Predictions of a model fitted to DFT for possibly hypothetical materials (not calculations).

At the ML-r²SCAN+rVV10 level, amorphous Zr63La23Y9Mo5 oxide (remark: a learned potential made the glass) shows a formation energy per atom of -3.6 eV atom⁻¹.
According to ML-r²SCAN+rVV10, glassy SiN<sub>1.857</sub> (mass density 2.725 g cm⁻³) (remark: a learned potential made the glass) has a formation energy per atom of -0.9 eV atom⁻¹.
At the ML-r²SCAN+rVV10 level, glassy GeTeSe (atomic ratio Ge:Te:Se = 37:22:41) (remark: a learned potential made the glass) shows a formation energy per atom of -0.1 eV atom⁻¹.
According to ML-r²SCAN+rVV10, amorphous Ta60Si22Te18 oxide (remark: a learned potential made the glass) has a formation energy per atom of -2.7 eV atom⁻¹.
At the ML-r²SCAN+rVV10 level, glassy Al<sub>24.6</sub>Si<sub>11</sub>Y<sub>2.3</sub>O<sub>62.2</sub> (remark: a learned potential made the glass) shows a formation energy per atom of -3.2 eV atom⁻¹.
According to ML-r²SCAN+rVV10, glassy In<sub>19.8</sub>Zn<sub>11.3</sub>Sn<sub>6.5</sub>Hf<sub>2.8</sub>O<sub>59.6</sub> (remark: a learned potential made the glass) has a formation energy per atom of -1.9 eV atom⁻¹.
At the ML-r²SCAN+rVV10 level, a-Si0.51Al0.49O0.877N0.585 (remark: a learned potential made the glass) shows a formation energy per atom of -2.3 eV atom⁻¹.
According to ML-r²SCAN+rVV10, glassy La<sub>30.2</sub>Ba<sub>6.6</sub>Y<sub>4.5</sub>O<sub>58.7</sub> (remark: a learned potential made the glass) has a formation energy per atom of -3.5 eV atom⁻¹.
According to ML-r²SCAN+rVV10, glassy Hf<sub>24.8</sub>Ba<sub>12.8</sub>O<sub>62.4</sub> (remark: a learned potential made the glass) has a formation energy per atom of -3.6 eV atom⁻¹.
At the ML-r²SCAN+rVV10 level, amorphous Si94B4Cr2 oxynitride with 9% N (remark: a learned potential made the glass) shows a formation energy per atom of -2.7 eV atom⁻¹.
At the ML-r²SCAN+rVV10 level, glassy La<sub>16.2</sub>Hf<sub>15.5</sub>Bi<sub>5.2</sub>O<sub>63.1</sub> (remark: a learned potential made the glass) shows a formation energy per atom of -3.4 eV atom⁻¹.
According to ML-r²SCAN+rVV10, glassy YGeSe (atomic ratio Y:Ge:Se = 4:17:79) (remark: a learned potential made the glass) has a formation energy per atom of -0.2 eV atom⁻¹.
At the ML-r²SCAN+rVV10 level, amorphous Hf37Ta53N10 at 2.881 g/cm³ (remark: a learned potential made the glass) shows a formation energy per atom of 0.1 eV atom⁻¹.
At the ML-r²SCAN+rVV10 level, glassy Hf<sub>21.5</sub>Nb<sub>10.1</sub>O<sub>68.4</sub> (remark: a learned potential made the glass) shows a formation energy per atom of -3.4 eV atom⁻¹.
At the ML-r²SCAN+rVV10 level, glassy Zn<sub>31.5</sub>In<sub>11.1</sub>Al<sub>3.7</sub>O<sub>53.7</sub> (remark: a learned potential made the glass) shows a formation energy per atom of -1.8 eV atom⁻¹.
According to ML-r²SCAN+rVV10, amorphous Ir54Al32Sb14 oxide (remark: a learned potential made the glass) has a formation energy per atom of -2.0 eV atom⁻¹.